Machine-learning estimates, not calculations

cubic NbN(100) on top of cubic MgSe₂(100); ML-r2SCAN+rVV10 (remark: this method failed a lab check: work of separation); W_sep: 1.01 J/m²
Pm-3m ScPt(110) on Pnma Ir2Si(100); ML-r2SCAN+rVV10; W_sep: 3.95 J/m²
hexagonal Ho(0001) on top of orthorhombic ScSi(010); ML-r2SCAN+rVV10; W_sep: 2.3 J/m²
tetragonal Ta₂Se(001) on top of tetragonal WSi₂(001); ML-r2SCAN+rVV10; W_sep: 1.01 J/m²
hexagonal ZrB₂(10-11) on top of cubic Ag(100); ML-r2SCAN+rVV10; W_sep: 2.4 J/m²
hexagonal YGa₂(11-20) on top of tetragonal Nb₄N₅(100); ML-r2SCAN+rVV10; W_sep: 2.48 J/m²
orthorhombic CaAg(001) on top of tetragonal BaHfN₂(001); ML-r2SCAN+rVV10 (remark: this method failed a lab check: work of separation); W_sep: 0.73 J/m²
Fm-3m Pd(100) on P4/nmm BaHCl(101); ML-r2SCAN+rVV10 (remark: this method failed a lab check: work of separation); W_sep: 1.41 J/m²
P63/mmc Be(0001) on Fm-3m PbTe(100); ML-r2SCAN+rVV10 (remark: this method failed a lab check: work of separation); W_sep: 0.75 J/m²
cubic CoS₂(100) on top of hexagonal MoN(10-10); ML-r2SCAN+rVV10; W_sep: 2.06 J/m²
cubic LaPt₂(110) on top of cubic KMgF₃(110); ML-r2SCAN+rVV10 (remark: this method failed a lab check: work of separation); W_sep: 0.96 J/m²
Pm-3m TiTc(110) on Fm-3m NaCl(100); ML-r2SCAN+rVV10 (remark: this method failed a lab check: work of separation); W_sep: 0.31 J/m²
Pm-3m YZn(111) on P63/mmc AlTi4N3(0001); ML-r2SCAN+rVV10; W_sep: 3.42 J/m²
tetragonal NbP(101) on top of hexagonal Lu(10-10); ML-r2SCAN+rVV10; W_sep: 4 J/m²
cubic Na(110) on top of hexagonal LiPd(10-11); ML-r2SCAN+rVV10; W_sep: 1.02 J/m²
cubic Li(110) on top of tetragonal IrO₂(110); ML-r2SCAN+rVV10; W_sep: 3.6 J/m²